Surrogate-model predictions

| Crystal | Theory | Remark | Result |
|---|---|---|---|
| molybdenum phosphide (10-10) [P-6m2]/yttrium disilicate (110) [C2/m] junction | ML-predicted r2SCAN+rVV10 | this method failed a lab check: work of separation | interface separation energy 0.69 J/m^2 |
| Hf3Si2(100) [P4/mbm]/lithium(111) [Im-3m] junction | ML-predicted r2SCAN+rVV10 | - | interface separation energy 2.1 J/m^2 |
| lithium(110) [Im-3m]/Ti2GaN(10-11) [P63/mmc] junction | ML-predicted r2SCAN+rVV10 | - | interface separation energy 1.77 J/m^2 |
| corundum-structured alumina(01−12) with a strontium(001) overlayer | ML-predicted r2SCAN+rVV10 | this method failed a lab check: a work of adhesion's change between two substrates | work of interfacial separation per unit area 0.87 J/m^2 |
| HoHg(100) [Pm-3m]/lanthanum aluminate (110) [Pm-3m] junction | ML-predicted r2SCAN+rVV10 | this method failed a lab check: work of separation | interface separation energy 2.14 J/m^2 |
| tin disulfide (0001) [P-3m1]/potassium uranate (001) [I4/mmm] junction | ML-predicted r2SCAN+rVV10 | - | interface separation energy 0.34 J/m^2 |
| cobalt(0001) [P63/mmc]/rhodium(100) [Fm-3m] junction | ML-predicted r2SCAN+rVV10 | - | interface separation energy 4.7 J/m^2 |
| RuGa2(010) [Fddd]/indium phosphide (111)A [F-43m] junction | ML-predicted r2SCAN+rVV10 | - | interface separation energy 1.98 J/m^2 |
| Pmmn TaNi3(100) on Pnma YFeO3(110) | ML-predicted r2SCAN+rVV10 | this method failed a lab check: work of separation | interface separation energy 2.81 J/m^2 |
| platinum(110) [Fm-3m]/BaAu2P4(001) [Fddd] junction | ML-predicted r2SCAN+rVV10 | this method failed a lab check: work of separation | interface separation energy 3.2 J/m^2 |
| I41/amd Sn(110) on Fm-3m LiH(100) | ML-predicted r2SCAN+rVV10 | this method failed a lab check: work of separation | interface separation energy 0.36 J/m^2 |
| calcium stannate (01-12) [R-3]/alumina(100) [C2/m] junction | ML-predicted r2SCAN+rVV10 | - | interface separation energy 1.58 J/m^2 |
| barium nickelate (10-10) [P63/mmc]/barium metasilicate (001) [P212121] junction | ML-predicted r2SCAN+rVV10 | - | interface separation energy 1.12 J/m^2 |
| PaAs(100) [Fm-3m]/zinc selenide (110) [F-43m] junction | ML-predicted r2SCAN+rVV10 | this method failed a lab check: work of separation | interface separation energy 0.86 J/m^2 |
| silver(100) [Fm-3m]/lead selenide (111) [Fm-3m] junction | ML-predicted r2SCAN+rVV10 | this method failed a lab check: work of separation | interface separation energy 0.63 J/m^2 |
| F-43m CdTe(100) on I-43m Ca4Al6O13(100) | ML-predicted r2SCAN+rVV10 | - | interface separation energy 0.68 J/m^2 |
| HfW2(110) [Fd-3m]/gadolinium niobate (010) [C2/c] junction | ML-predicted r2SCAN+rVV10 | this method failed a lab check: work of separation | interface separation energy 2 J/m^2 |
| ruthenium dioxide (110) [P42/mnm]/ZrIr3(100) [Pm-3m] junction | ML-predicted r2SCAN+rVV10 | - | interface separation energy 3.5 J/m^2 |
| YZn(100) [Pm-3m]/chromium(111) [Im-3m] junction | ML-predicted r2SCAN+rVV10 | - | interface separation energy 3.25 J/m^2 |
| platinum(110) [Fm-3m]/gold(100) [Fm-3m] junction | ML-predicted r2SCAN+rVV10 | - | interface separation energy 2.98 J/m^2 |
| cobalt monoboride (001) [Pnma]/Mo3Ge(110) [Pm-3n] junction | ML-predicted r2SCAN+rVV10 | - | interface separation energy 4.78 J/m^2 |
| NbPd3(001) [I4/mmm]/iron monoboride (110) [Pnma] junction | ML-predicted r2SCAN+rVV10 | - | interface separation energy 4.06 J/m^2 |
| V3Sn(110) [Pm-3n]/aluminum fluoride (11-20) [R-3c] junction | ML-predicted r2SCAN+rVV10 | this method failed a lab check: work of separation | interface separation energy 1.09 J/m^2 |
| Sr2Sn(100) [Pnma]/BiGaO3(100) [Pcca] junction | ML-predicted r2SCAN+rVV10 | - | interface separation energy 1.58 J/m^2 |